Surrogate-model predictions

## tetragonal BiOI(001)/tetragonal SrTiN₂(001)
ML-estimated r2SCAN+rVV10 results
work of separation: 0.5 J m-2

## Pb(001) coating on Al-terminated Nb₂AlC(0001) (211 MAX structure)
ML-estimated r2SCAN+rVV10 results
remark: this method has passed no lab check, and failed one on pairs that react
work of separation: 1.5 J m-2

## Ca(111) coating on Pd-terminated PdCoO₂(0001) (delafossite structure)
ML-estimated r2SCAN+rVV10 results
remark: this method has passed no lab check, and failed one on pairs that react
work of separation: 3.5 J m-2

## sulvanite-type Cu₃VSe₄(100)/cubic MgAl₂O₄(100)
ML-estimated r2SCAN+rVV10 results
work of separation: 0.8 J m-2

## R-3m Bi3Se4(0001) on R-3m PtCoO2(0001)
ML-estimated r2SCAN+rVV10 results
work of separation: 3.2 J m-2

## Fd-3m ZrW2(110) on Fm-3m PbTe(110)
ML-estimated r2SCAN+rVV10 results
remark: this method failed a lab check: work of separation
work of separation: 2.2 J m-2

## Cd(0001) on NaF(001) (rock salt structure)
ML-estimated r2SCAN+rVV10 results
remark: this method failed a lab check: a work of adhesion's change between two substrates
work of separation: 0.3 J m-2

## tetragonal TiAlN₂(001) [rock salt (100)]/rhombohedral InSe(0001)
ML-estimated r2SCAN+rVV10 results
remark: this method failed a lab check: work of separation
work of separation: 0.8 J m-2

## fcc Au(110)/orthorhombic ZrPtGe(001)
ML-estimated r2SCAN+rVV10 results
work of separation: 2.8 J m-2

## Cr(110) coating on B-terminated MgB₂(10−14) (aluminium diboride structure)
ML-estimated r2SCAN+rVV10 results
remark: this method has passed no lab check, and failed one on pairs that react
work of separation: 3 J m-2

## hexagonal Hf₅Si₃(0001)/tetragonal LaOF(101)
ML-estimated r2SCAN+rVV10 results
remark: this method failed a lab check: work of separation
work of separation: 1.7 J m-2

## Mn5Si3-type Y₅Si₃(10-10)/hexagonal TaS₂(0001)
ML-estimated r2SCAN+rVV10 results
work of separation: 2.7 J m-2

## P63/mmc RhTe(10-10) on I-42d CuInS2(103)
ML-estimated r2SCAN+rVV10 results
remark: this method failed a lab check: work of separation
work of separation: 0.6 J m-2

## P42/mnm IrO2(100) on Pm-3m LaAlO3(110)
ML-estimated r2SCAN+rVV10 results
remark: this method failed a lab check: work of separation
work of separation: 3.2 J m-2

## perovskite Ti₃AlC(100)/orthorhombic Pt₂Ge₃(100)
ML-estimated r2SCAN+rVV10 results
work of separation: 3.7 J m-2

## tetragonal MoSi₂(001)/cubic YMg(110)
ML-estimated r2SCAN+rVV10 results
work of separation: 3.3 J m-2

## rhombohedral RbHoS₂(0001)/orthorhombic Ca₃GeO(110)
ML-estimated r2SCAN+rVV10 results
work of separation: 0.4 J m-2

## P6/mmm HfB2(10-11) on Pbcn Rh2S3(010)
ML-estimated r2SCAN+rVV10 results
remark: this method failed a lab check: work of separation
work of separation: 2.6 J m-2

## P21/c MoO2(10-1) on P42/mnm ZnF2(110)
ML-estimated r2SCAN+rVV10 results
remark: this method failed a lab check: work of separation
work of separation: 1.2 J m-2

## cubic SrMg(100)/orthorhombic YF₃(010)
ML-estimated r2SCAN+rVV10 results
remark: this method failed a lab check: work of separation
work of separation: 0.6 J m-2

## cubic ZrRh₃(100)/tetragonal CoPt(100)
ML-estimated r2SCAN+rVV10 results
work of separation: 4.7 J m-2

## P-3m1 Sb2Te(0001) on I-42d CuGaS2(110)
ML-estimated r2SCAN+rVV10 results
remark: this method failed a lab check: work of separation
work of separation: 0.4 J m-2

## cubic TbNiSb(110)/rhombohedral Ba₂PCl(10-14)
ML-estimated r2SCAN+rVV10 results
work of separation: 1 J m-2

## orthorhombic Y₃Ge₅(010)/monoclinic Pd₇Se₂(001)
ML-estimated r2SCAN+rVV10 results
work of separation: 2.8 J m-2

## fcc Ag(100)/tetragonal BaSrTi₂O₆(110) [perovskite (100)]
ML-estimated r2SCAN+rVV10 results
remark: this method failed a lab check: work of separation
work of separation: 1.2 J m-2

## L12 Ni₃Si(110)/spinel ZnRh₂O₄(110)
ML-estimated r2SCAN+rVV10 results
remark: this method failed a lab check: work of separation
work of separation: 3.7 J m-2

## Fm-3m Ni(111) on Cmcm NiB(110)
ML-estimated r2SCAN+rVV10 results
work of separation: 3.5 J m-2

## F-43m AlP(110) on Pnma BaH2(100)
ML-estimated r2SCAN+rVV10 results
work of separation: 1.3 J m-2

## rhombohedral SrSn₂As₂(0001)/cubic GeTe(111)
ML-estimated r2SCAN+rVV10 results
remark: this method failed a lab check: work of separation
work of separation: 0.6 J m-2

## tetragonal ZrSiSe(001)/cubic V₃Sb(111)
ML-estimated r2SCAN+rVV10 results
work of separation: 1.6 J m-2

## Ta(110) on CoO-ended PtCoO2(01−11) (delafossite structure)
ML-estimated r2SCAN+rVV10 results
remark: this method has passed no lab check, and failed one on pairs that react
work of separation: 4.3 J m-2

## tetragonal ZnGeP₂(100)/tetragonal BiOF(001)
ML-estimated r2SCAN+rVV10 results
work of separation: 0.4 J m-2